Neural-network predictions for real and hypothetical materials

When Pb(111) on LaOCl(001) (matlockite structure) is calculated with ML-r2SCAN+rVV10, the spacing is 3.47 Å.